# ML estimates for real and hypothetical materials (not simulated directly)

At the ML-r2SCAN+U level, Tl3CuO2 [P41212] shows a predicted energy band gap of 1.0 eV.
At the ML-r²SCAN level, Sn3O (0001) [P6322] shows a specific surface energy of 0.2 J m⁻².
According to ML-r²SCAN, the (0001) surface of Cs2PbV2O7 [R-3m] has an E_vac − E_VBM of 4.6 eV.
According to ML-r²SCAN, Cd2HfO4 (100) [C2/m] has an E_vac − E_VBM of 6.0 eV.
At the ML-r²SCAN level, Er2NbPt [P4/mmm] shows a compression modulus of 100 GPa.
According to ML-r2SCAN+rVV10 with HSE06 band edges, a Fm-3m Pt(100)/F-43m GaP(110) stack (remark: this method failed a lab check) has an electron injection barrier of 1.2 eV.
At the ML-HSE06 + SOC level, the junction between Ge0.96875Si0.03125 and AlSb0.375As0.625, pseudomorphic on InP(001) (remark: this method failed a lab check) shows a conduction band discontinuity ΔEc (positive if higher in the second layer) of 0.5 eV.
At the ML-r²SCAN level, Hf3V7Co3 [R-3m] shows a predicted energy band gap of 0.0 eV.
According to ML-r2SCAN with HSE06 band edges, thorium at the arsenic position in FePaAsO5 [C2/c] (Δμ at the growth limit of lowest defect ΔHf) (remark: further charges may be stable) has a formation energy ΔEf with the Fermi level at the center of the bandgap of 2.0 eV.
According to an ML model of a learned potential, amorphous germanium-antimony-tellurium-sulfur (23 at.% Ge, 25 at.% Sb, 12 at.% Te and 40 at.% S) has a mass density of 4.3 g/cm3.
At the ML-r²SCAN level, Ba2NdAlGe2O9 [Cmcm] shows a compression modulus of 104 GPa.
At the ML-r²SCAN level, GaF3 [Pm-3m] shows an ε(0) of 6.1.
According to ML-r2SCAN+rVV10, Fm-3m ScSe(100)/P42/nmc ZrO2(100) (remark: this method failed a lab check) has a work of separation of 1.2 J m⁻².
At the ML-r2SCAN+U level, Ba3CrHf2O9 [C2/m] shows an average electron effective mass of 1.5 m₀.
According to ML-r2SCAN+rVV10 with HSE06 band edges, Se on Sn's site in Sn2SSe [Pm] (in the growth that favours it most) (remark: further charges may be stable) has a formation energy ΔEf with the Fermi level at the center of the bandgap of 1.4 eV.
At the ML-r2SCAN+rVV10 level, C9H10AsNO4 (100) [P-1] shows an E_vac − E_VBM of 5.8 eV.
According to ML-r²SCAN, Ca2Si5As8 [P21] has an average electron effective mass of 0.5 m₀.
According to ML-r²SCAN, Nb4FeGa (110) [P4/mcc] has a work function Φ of 4.0 eV.
At the ML-r²SCAN level, PdIn in contact with BAs(001) shows an interfacial energy per unit area (γ_int) of 0.8 J m⁻².
At the ML model of a dielectric-dependent hybrid + SOC level, the junction between NaSbO3 and SrGeO3, pseudomorphic on KTaO3(001) (remark: this method failed a lab check) shows a conduction band discontinuity ΔEc (positive if higher in the second layer) of -0.1 eV.
According to ML-r²SCAN, Mg2NiCoAs2 [Ibam] has a predicted energy band gap of 0.0 eV.
According to ML-r²SCAN, MgP2Ga9 [P4/mmm] has a formation energy of 0.0 eV/atom.
According to ML-r2SCAN+rVV10, Pbcn W2C(010)/Fm-3m Rh(111) (remark: this method failed a lab check) has a work of separation of 5.3 J m⁻².
At the ML-RPBE level, the (011) surface of IrSi [Pnma] shows an adsorption energy of CO calculated with the RPBE functional of -1.1 eV.
According to ML-r²SCAN, a (010) slab of Bi2(SO3)2(SO4) [C2/c] has an E_vac − E_VBM of 7.4 eV.
According to ML-r²SCAN, ThO2 (101) [I-42d] has a specific surface energy of 1.1 J m⁻².
At the ML-r2SCAN+D4 level, AgCdGaTeSe2 [C2221] (temperature: 300) shows a directionally averaged lattice thermal conductivity κl at 300 K for a monoisotopic composition (Peierls–Boltzmann equation, r2SCAN) of 0.9 W/mK.
According to ML-r2SCANh, Bi8VSi7O28 [P1] has a predicted energy band gap of 2.5 eV.
At the ML-HSE06 + SOC level, the junction between Mg0.0625Cd0.9375Se and GaSb0.75As0.25, pseudomorphic on InP(001) (remark: this method failed a lab check) shows a valence band discontinuity ΔEv (positive if higher in the first layer) of -1.4 eV.
At the ML-HSE06 level, K2NaGaP2 (101) [Ibam] (from the bulk band edges) shows an E_vac − E_VBM of 3.7 eV.
At the ML-r2SCAN with HSE06 band edges level, Mg vacancy in Mg5ZnN4 [Pmmn] (in the growth that favours it most) (remark: further charges may be stable) shows a formation energy ΔEf with the Fermi level at the center of the bandgap of 3.4 eV.
At the ML-r²SCAN level, Yb2In7Co [Pmm2] shows a bare plasma frequency ωpl of 3.0 eV.